ML estimates for real and hypothetical materials (not calculations).

Hf2GeO6 (#10) by ML-DFT-HSE06 => electronic permittivity 4.0